| crystal | space group | system | functional | result |
|---|---|---|---|---|
| MnTeO3 | R-3 | - | ML-r2SCAN+U+rVV10 | shear modulus 21.9 GPa |
| O17Se12 | P1 | (1-11) surface | ML-r2SCAN+rVV10 | surface energy 0.29 J/m2 |